Every entry in this file is a machine-learned estimate of what the listed functional would return, not a calculated or measured result. Some random noise has been added.

Within estimated HSE06, the neutral-pair binding energy (positive when the pair is more stable than its separate neutral parts) for an interstitial Co atom and interstitial Ru on neighbouring sites in SiGe, ordered as zinc blende (the real alloy is random) comes to about 0.7 eV.
The estimated HSE06 pairing energy (isolated neutral defects minus neutral pair, positive if bound) for the H_Ge substitutional defect as a nearest neighbour of Sn on a host lattice site in germanium is 0.57 eV.
The value we adopt for the estimated HSE06 neutral-pair binding energy of an interstitial F atom and a single F interstitial in adjacent positions in the silicon lattice is about 0.9 eV.
[estimated HSE06] The defect-pair binding energy for Ni at a site normally held by Si and a single Ca atom replacing Si side by side in silicon (remark: all defects neutral) is 1.79 eV.
Turning to one O atom in an interstitial position and C on the Ge sublattice side by side in SiGe, the estimated HSE06 pair binding strength (energy by which the neutral pair lies below its separate neutral constituents) amounts to 0.6 eV.
Note on one Cr atom in an interstitial position and the Cl interstitial on neighbouring sites in silicon: neutral-pair binding energy with estimated HSE06 is 0.6 eV.
The estimated HSE06 result for the total binding energy (neutral cluster relative to all its separate neutral parts, positive if bound) of a dopant-vacancy complex of composition B2TeV in silicon is 4.58 eV.
Entry for an interstitial Zn atom and a substitutional B atom on neighbouring sites in Si: estimated HSE06 neutral-pair binding energy (positive when the pair is more stable than its separate neutral parts) = 1.6 eV.
Evaluating the neutral binding energy (referenced to the two isolated neutral defects, positive if pairing is favoured) for the Ta interstitial adjacent to one Nb atom in place of a host Ge atom in SiGe with estimated HSE06 gives about 1.9 eV.
The entry for interstitial W held at a vacant site bordered by two Sn in substitutional positions in Si records the estimated HSE06 capture energy (drop in energy on adding one neutral interstitial to the neutral cluster) as 2.79 eV.
